Values estimated by a neural network (not simulated directly).

At the ML-r2SCAN+U level, monoclinic V<sub>6</sub>HfSiO<sub>16</sub> (space group C2) shows an average electron effective mass of 8.1 m₀.
At the ML model of a dielectric-dependent hybrid + SOC level, β-Al0.25In0.25Ga1.5O3/β-Al1.25Ga0.75O3 on β-Ga2O3(010) (remark: this method failed a lab check) shows a conduction-band edge of β-Al<sub>1.25</sub>Ga<sub>0.75</sub>O<sub>3</sub> above that of β-Al<sub>0.25</sub>In<sub>0.25</sub>Ga<sub>1.5</sub>O<sub>3</sub> of 1.29 eV.
According to ML-DFT (r2SCAN), the trigonal Al<sub>2</sub>BaO<sub>4</sub>(10-12) surface (space group P-31m) has an IP of 5.31 eV.
According to ML-DFT (r2SCAN), orthorhombic Bi<sub>2</sub>K<sub>3</sub>SbF<sub>12</sub> (space group Pna2<sub>1</sub>) has an ε<sub>∞</sub> of 2.56.
At the ML-DFT (r2SCAN) level, the cubic PtNi<sub>4</sub>Hf(1 0 0) surface (space group F-43m) shows a work function of 4.90 eV.
At the ML-r2SCAN, from the Fermi surface level, YSc7FeSi8Ru7 (space group I4/mmm) shows a ⟨ħω_p⟩ of 2.37 eV.
According to ML-DFT (r2SCAN), O solute in Al at 550 K has a free energy change per solute atom on segregation from the bulk to grain boundaries of -0.33 eV.
At the ML-HSE06+D3 level, Tl3GeTe3 (space group P-1) shows a formation energy from the elements of -0.24 eV per atom.
At the ML-DFT (r2SCAN) level, amorphous Al<sub>20</sub>In<sub>20</sub>O<sub>60</sub> (remark: a learned potential made the glass) shows a static relative permittivity ε<sub>r</sub> of 12.2.
At the ML model of a dielectric-dependent hybrid + SOC level, the K<sub>x</sub>Ag<sub>1−x</sub>TaO<sub>3</sub> (x = 0.5)/SrSnO<sub>3</sub> heterojunction on AgNbO<sub>3</sub>(001) (remark: this method failed a lab check) shows a conduction-band edge of SrSnO<sub>3</sub> above that of K<sub>0.5</sub>Ag<sub>0.5</sub>TaO<sub>3</sub> of 0.27 eV.
According to ML-DFT (r2SCAN), tetragonal Au<sub>4</sub>AgCu<sub>9</sub>Zr<sub>2</sub> (space group I4mm) has an incompressibility of 150 GPa.
According to ML-r2SCAN+rVV10, monoclinic Sr<sub>9</sub>BaGe<sub>2</sub>SO<sub>2</sub> (space group P2<sub>1</sub>/m) has a modulus of rigidity (G) of 19.6 GPa.
At the ML-r2SCAN+rVV10 with HSE06 band edges level, the trigonal CaMg<sub>2</sub>N<sub>2</sub>(10-11)/cubic CaCl<sub>2</sub>(111) interface shows a valence-band edge of CaMg<sub>2</sub>N<sub>2</sub> above that of CaCl<sub>2</sub> of 4.54 eV.
According to ML-hybrid DFT (HSE06), monoclinic PtGeTe<sub>4</sub> (space group Cm) has an estimated bandgap of 0.00 eV.
At the ML-r2SCAN+rVV10 with HSE06 band edges level, the orthorhombic SrHfO<sub>3</sub>(001)/tetragonal ZnGa<sub>2</sub>S<sub>4</sub>(100) interface shows a valence-band edge of SrHfO<sub>3</sub> above that of ZnGa<sub>2</sub>S<sub>4</sub> of -0.65 eV.
At the ML-DFT (r2SCAN) level, Ti4Rh3Zn (space group P4/mmm) shows a formation energy from the elements of -0.65 eV per atom.
At the ML-hybrid DFT (HSE06) level, rhombohedral Sc<sub>9</sub>SrLiO<sub>15</sub> (space group R3c) shows an estimated bandgap of 5.53 eV.
At the ML-DFT (r2SCAN) level, monoclinic Ga<sub>2</sub>Sr<sub>3</sub>N<sub>4</sub> (space group C2/c) shows a formation energy from the elements of -0.78 eV per atom.
According to ML-r2SCAN+rVV10, the tetragonal SnGaCuSe<sub>4</sub>(1 1 0) surface (space group P4<sub>1</sub>22) has an IP of 5.44 eV.
At the ML-HSE06 + SOC level, Al0.75Ga0.25As0.1875Sb0.8125/GaAs0.8125P0.1875 on GaAs(001) (remark: this method failed a lab check) shows a valence-band edge of Al<sub>0.75</sub>Ga<sub>0.25</sub>As<sub>0.1875</sub>Sb<sub>0.8125</sub> above that of GaAs<sub>0.8125</sub>P<sub>0.1875</sub> of 0.73 eV.
At the ML-r2SCAN+rVV10 level, Na(110) on B-ended NbB2(0001) (aluminium diboride structure) (remark: this method failed a lab check) shows an ideal work of separation (W<sub>sep</sub>) of 2.08 J/m2.
According to ML-r2SCAN with HSE06 band edges, N vacancy in Si3N4 (space group P31c) (remark: further charges may be stable) has a charge-state transition level (0/1+) referenced to the VBM of 2.67 eV.
At the ML-HSE06 + SOC level, the InP/AlAs heterojunction on In<sub>0.625</sub>Ga<sub>0.375</sub>As<sub>0.375</sub>P<sub>0.625</sub>(001) (remark: this method failed a lab check) shows a conduction-band edge of AlAs above that of InP of 0.32 eV.
At the ML-DFT (r2SCAN) level, Sr2Ni3B6 (space group Cmmm) shows a formation energy from the elements of -0.27 eV per atom.
At the ML-DFT (r2SCAN) level, Ti2N on diamond(001) shows an interface energy of 3.63 J/m2.
At the ML-r2SCAN with HSE06's shift level, amorphous Si<sub>30.3</sub>Al<sub>8.1</sub>O<sub>39.4</sub>N<sub>22.2</sub> (remark: a learned potential made the glass; this method failed a lab check) shows an estimated Tauc bandgap E<sub>g</sub> of 5.49 eV.
At the ML-r2SCAN+rVV10 with HSE06 band edges level, cubic Pd<sub>3</sub>Sn(111)/monoclinic Nb<sub>2</sub>O<sub>5</sub>(100) (remark: this method failed a lab check) shows an n-type Schottky barrier height of 0.38 eV.
According to ML-r2SCAN+rVV10, amorphous Si72Zn18B10 oxide (remark: a learned potential made the glass) has a mass per unit volume of 2.55 g/cm^3.
At the ML-r2SCAN+rVV10 with HSE06 band edges level, the zircon-type GdVO<sub>4</sub>(100)/rhombohedral Al<sub>2</sub>O<sub>3</sub>(01-12) interface (remark: 4f levels left out) shows a valence-band edge of GdVO<sub>4</sub> above that of Al<sub>2</sub>O<sub>3</sub> of -0.46 eV.
According to an ML model of the study of adsorption in HSE06 (starting from r2SCAN's structures), the monoclinic PbRhSr(0 0 1) surface (space group C2/m) has a HSE06-calculated sulfur adsorption energy ΔE_S of -1.84 eV.
At the ML-r2SCAN+rVV10 level, triclinic O<sub>28</sub>H<sub>26</sub>N<sub>2</sub>Te<sub>2</sub> (space group P-1) shows an average electron effective mass of 3.2 m₀.
According to ML-DFT (r2SCAN), amorphous SiAsTe (atomic ratio Si:As:Te = 35:39:26) (remark: a learned potential made the glass) has a static relative permittivity ε<sub>r</sub> of 13.0.